Surrogate-model predictions

compound & symmetry & system & method & result \\
\hline
molybdenite (molybdenum(IV) sulfide) & P6$_3$/mmc & Ca on the Mo site complexed with Ta on the Mo site & ML-estimated DFT-HSE06 & E$_b$ for ($\mathrm{Ca_{Mo}}$-$\mathrm{Ta_{Mo}}$)$^{-1}$ from $\mathrm{Ca_{Mo}}^{0}$ + $\mathrm{Ta_{Mo}}^{-1}$ (energy released on pairing) 0.24 eV \\
alpha-quartz SiO2 & P3221 & O on Si's site next to interstitial Na & estimated DFT-HSE06 & E$_b$ for ($\mathrm{O_{Si}}$-$\mathrm{Na_{i}}$)$^{+2}$ from $\mathrm{O_{Si}}^{+1}$ + $\mathrm{Na_{i}}^{+1}$ (energy released on pairing) -0.3 eV \\
m-zirconium oxide & - & Be on the Zr site complexed with Hf on the Zr site & surrogate DFT-HSE06 & E$_b$ for neutral defects (energy released on pairing) 0.09 eV \\
4H-SiC & P63mc & Ge on Si's site next to interstitial H & ML-estimated DFT-HSE06 & E$_b$ for ($\mathrm{Ge_{Si}}$-$\mathrm{H_{i}}$)$^{+1}$ from $\mathrm{Ge_{Si}}^{0}$ + $\mathrm{H_{i}}^{+1}$ (energy released on pairing) 0.14 eV \\
magnesium monoxide & - & Mg monovacancy complexed with a Fe interstitial defect & surrogate DFT-HSE06 & E$_b$ for ($\mathrm{V_{Mg}}$-$\mathrm{Fe_{i}}$)$^{-2}$ from $\mathrm{V_{Mg}}^{-2}$ + $\mathrm{Fe_{i}}^{0}$ (energy released on pairing) 0.79 eV \\
zinc-blende GaAs & F-43m & Mn on Ga's site next to Ta on Ga's site & ML-DFT-HSE06 & E$_b$ for ($\mathrm{Mn_{Ga}}$-$\mathrm{Ta_{Ga}}$)$^{+1}$ from $\mathrm{Mn_{Ga}}^{-1}$ + $\mathrm{Ta_{Ga}}^{+2}$ (energy released on pairing) 0.68 eV \\
aluminium nitride & - & Ni on the Al site complexed with an O interstitial defect & ML-predicted DFT-HSE06 & E$_b$ for Fermi level at the conduction band minimum (energy released on pairing) -0.92 eV \\
monoclinic HfO2 & P21/c & Cd on Hf's site next to Si on O's site & surrogate DFT-HSE06 & E$_b$ for Fermi level in the middle of the gap (energy released on pairing) 3.2 eV \\